Estimates, from a fitted model

For each compound: ML-estimated linear thermal expansion coefficient [10⁻⁶/K]; ML-estimated Youngs modulus [gigapascals]
FeP3 (Pm-3m, cubic) | 7.5 291
KH3SeO5 | 34 26.5
NaCo(TeO4)2 | 14 123
KVS0.25Mo0.75O6 | 21 51
Cd(CaN)2 | 14 117
SnAs3 | 14 62
Li4MnO3 (Cc) | 18 125
Tl2Co4P4O15 | 12 77
MgIn6Te10 | 10 33.8
Br6.5Hf0.06TiZr0.94 | 25 21.1
Al1.996Ga0.004SiO5 | 7.8 255
Ga(PtB)2 | 10 179
TiB2S5 | 17 45.4
TiFe2Ge | 9 320
LaTlSe2 | 14 51
ErYAs2 | 11 133
Cd0.5Be1.5PN3 | 6.0 316
SrSi2Mg2O7 | 9 119
GdSBr | 16 45.8
Ba2Cd2P2O | 15 80
Fe0.4Nb0.6 | 9 222
La3In0.75Y0.25O (Pm-3m, cubic) | 12 85
CrK4O5 | 30 30.8
CaCu3Ti3.56Fe0.44O12 | 9 256